Estimates for ideal, clean interfaces

Task: estimate the ML-r²SCAN+rVV10 result for a NdGa<sub>2</sub>(10-11)/NdScO<sub>3</sub>(001) stack (remark: this method failed a lab check: work of separation).
Answer: work per unit area to separate the interface into two free surfaces 1.47 J/m^2

Task: estimate the ML-r²SCAN+rVV10 result for a Mg(10-10)/Er(0001) stack.
Answer: work per unit area to separate the interface into two free surfaces 1.94 J/m^2

Task: estimate the ML-r²SCAN+rVV10 result for a VIr<sub>3</sub>(110)/ScPt<sub>3</sub>(100) stack.
Answer: work per unit area to separate the interface into two free surfaces 4.99 J/m^2

Q: What does ML-r²SCAN+rVV10 give for RuAl(110) on PtSi(011) (MnP structure) (remark: this method has passed no lab check, and failed one on pairs that react)?
A: The reversible work per unit area to separate the interface into two free surfaces is 3.14 J/m^2.

Task: estimate the ML-r²SCAN+rVV10 result for a Sr<sub>3</sub>V<sub>2</sub>O<sub>8</sub>(0001)/Ba<sub>3</sub>MgNb<sub>2</sub>O<sub>9</sub>(0001) stack.
Answer: work per unit area to separate the interface into two free surfaces 1.83 J/m^2

Task: estimate the ML-r²SCAN+rVV10 result for a Cu(110)/Ir<sub>2</sub>Si(010) stack.
Answer: work per unit area to separate the interface into two free surfaces 3.62 J/m^2

Task: estimate the ML-r²SCAN+rVV10 result for Ni(111)/N-ended antiperovskite-structured Ti<sub>3</sub>AlN(001) (remark: this method has passed no lab check, and failed one on pairs that react).
Answer: reversible work per unit area to separate the interface into two free surfaces 3.77 J/m^2

Q: What does ML-r²SCAN+rVV10 give for a Sm(0001)/MgB<sub>9</sub>N(0001) stack (remark: this method failed a lab check: work of separation)?
A: The work per unit area to separate the interface into two free surfaces is 2.64 J/m^2.